## Na2SrGeSe4 (space group I-42m)
ML-r2SCAN results
mh: 1.0 m0

## glassy Ti–Zr–Ba–O (16.8 at.% Ti, 13 at.% Zr, 5.3 at.% Ba and 64.9 at.% O)
ML-r²SCAN with HSE06's shift results
remark: a learned potential made the glass; this method failed a lab check
predicted optical band gap (Tauc): 4.4 eV

## monoclinic CdCu2SeSnTe3 (space group Cm, monoclinic), copper self-interstitial
an ML model of the study of a defect (r²SCAN+rVV10, against HSE06's band edges) results
remark: further charges may be stable
ΔHf of the defect at EF = E_VBM + Eg/2 in its most favorable growth limit: 0.9 eV

## monoclinic FeO3Rb2 (space group C2/c, monoclinic)
ML-HSE06 results
predicted band-gap energy: 2.4 eV

## glassy Ta–Zr–Al–Si–O (19.8 at.% Ta, 5.5 at.% Zr, 2.7 at.% Al, 2.4 at.% Si and 69.5 at.% O)
ML-r²SCAN with HSE06's shift results
remark: a learned potential made the glass; this method failed a lab check
predicted optical band gap (Tauc): 4.8 eV

## Y2Co3ZnSi4 (space group P-4m2), neutral Y vacancy, Y-rich
ML-r2SCAN results
defect formation enthalpy ΔHf: 4.6 eV

## glassy La–Hf–O–N (38.6 at.% La, 2.9 at.% Hf, 48 at.% O and 10.5 at.% N)
ML-r²SCAN+rVV10 results
remark: a learned potential made the glass
energy of formation from the elements: -3.2 eV atom⁻¹

## TaCo9Cu2Ni9 (space group C2), (10-1) surface
ML-r2SCAN results
surface energy γ: 2.5 J/m^2

## tetragonal AgAl3P2Te2 (space group P-4m2, tetragonal), diffusion of interstitial silver, ion charge: 1, path: the easiest
ML-r²SCAN+rVV10 on a learned potential's paths results
migration energy ΔEm: 0.1 eV

## crystalline V3Al/amorphous ZrO2, interfacial oxygen 2 nm⁻²
ML-r2SCAN results
remark: a learned potential made the glass; this method failed a lab check
metal gate effective work function: 3.7 eV

## R-3m BaGeF6(01-12)/P2/c ScNbO4(110) interface
ML-r²SCAN+rVV10 with HSE06 band edges results
valence-band edge of BaGeF6 above that of ScNbO4: -2.7 eV

## monoclinic AuBa4 (space group Cm, monoclinic), (010) face
ML-r²SCAN+rVV10 results
surface energy γ: 0.4 J/m^2

## tetragonal Be3F2O5Sc2 (space group I4/mmm, tetragonal), (110) face
ML-r2SCAN results
surface energy γ: 1.0 J/m^2

## stack with a mixed oxide of germanium (75%) and calcium (25%) between amorphous SiO2 and amorphous HfO2
ML-r2SCAN results
remark: a learned potential made the glass; this method failed a lab check; the HfO2 is largely crystalline
threshold voltage shift ΔVth: -0.30 V

## crystalline Pt3Nb/amorphous HfO2
ML-r2SCAN results
remark: a learned potential made the glass
unrelaxed W_sep: 3.0 J/m^2

## ZrTeO5 (space group P-1)
ML-r²SCAN+U results
predicted band-gap energy: 2.9 eV